Values estimated by a neural network for real and hypothetical materials:

At the ML-DFT (r2SCAN) level, the (110) surface of La4RhAl12 (Im-3m) shows a γ_surf of 1.18 J/m^2.

At the ML-hybrid DFT (HSE06) level, BaLa2CoS5 (I4/mcm) shows an estimated E_gap of 2.20 eV.

According to ML-r2SCAN with hybrid band edges, the interface between a-Be0.8Ti0.2O1.03N0.11 and 1L-WSe2 (remark: a learned potential made the glass; this method failed a lab check) has a conduction band step from the semiconductor to the insulator of 1.27 eV.

At the ML-r2SCAN+rVV10 with HSE06 band edges level, the P42/mnm IrO2(110)/P-3m1 La2O2S(0001) interface (remark: this method failed a lab check) shows an Ec − EF at the interface of 2.75 eV.

According to ML-DD-RSH-CAM, Li_Zn in CdZnO2 (Pna21, no. 33) (remark: further charges may be stable) has an acceptor ionization energy (0/-) of 1.03 eV.

According to ML-r2SCAN+rVV10, Sr4Y2Ge6Au3 (P4/mbm, no. 127) has an unscreened plasma frequency of 2.45 eV.

At the ML-r2SCAN with HSE06 band edges level, LaSi2 in contact with β-Ga2O3(100) (remark: this method failed a lab check) shows an Ec − EF at the interface of 0.05 eV.

According to ML-r2SCAN with HSE06's shift, non-crystalline Ni23Nb7Te70 (remark: a learned potential made the glass; this method failed a lab check) has an estimated Tauc gap of 1.01 eV.

According to ML-DFT (r2SCAN), the (001) surface of RuIr4Ga5 (P4/mmm) has a γ_surf of 1.53 J/m^2.

At the ML-hybrid DFT (HSE06) level, Mg4Fe3Cu2Ge3Pd12 (P21/m, no. 11) shows an estimated E_gap of 0.00 eV.

According to ML-DFT (r2SCAN), a dilute As impurity in face-centered cubic Cd has a solution energy E_sol (elemental solute reference) of 0.43 eV.

According to ML-r2SCAN+rVV10 with HSE06 band edges, a P212121 KAs(001)/R3m GeTe(11-20) stack has a valence band step from the substrate to the film of 0.36 eV.

According to ML-hybrid DFT (HSE06), Li2NiW2O8 (P-1, no. 2) has a high-frequency dielectric constant of 4.23.

According to ML-HSE06 + spin-orbit coupling, GaAs/Hg0.0625Zn0.9375S0.6875Te0.3125 on GaAs(110) (remark: this method failed a lab check) has a conduction band step from the first layer to the second layer of 0.00 eV.

At the ML-r2SCAN with HSE06's shift level, non-crystalline B0.59La0.33Si0.08O1.063N0.318 (remark: a learned potential made the glass; this method failed a lab check) shows an estimated Tauc gap of 4.79 eV.

At the ML-r2SCAN+rVV10 level, TlEr3Te2 (C2/m, no. 12) shows a shear modulus of elasticity of 34.5 GPa.

At the ML-hybrid DFT (HSE06) level, La_Ba in BaMg2Bi2 (P-3m1, no. 164) (remark: further charges may be stable) shows a (+/0) donor level above the valence band of 1.14 eV.

According to ML-DD-RSH-CAM, H_i in CuPt2S4 (P2/m, no. 10) (remark: further charges may be stable) has a (+/0) donor level above the valence band of 0.85 eV.

At the ML-DFT (r2SCAN) level, the (321) surface of Y3Cu (Pm-3n) shows a γ_surf of 1.05 J/m^2.

According to ML-DFT (r2SCAN), V_O^{0} in BiNi2ScO6 (R3, no. 146) (O-rich) has a defect formation enthalpy ΔHf of 2.19 eV.

At the ML-DFT (r2SCAN) level, Ca2Am2Sc2ZrTiO12 (Pc, no. 7) shows a shear modulus of elasticity of 81 GPa.

At the ML-r2SCAN+rVV10 level, MgCdZnF6 (P42nm) (at 300 K) shows a lattice thermal conductivity κl in the absence of isotopic disorder of 4.4 W m-1 K-1.

At the ML-r2SCAN+rVV10 level, the (001) surface of W3SiN6 (Cm, no. 8) shows a γ_surf of 1.35 J/m^2.

According to ML-DFT (r2SCAN), crystalline VWC2 on top of a-ZrO2 (remark: a learned potential made the glass; this method failed a lab check) has an EWF of 4.26 eV.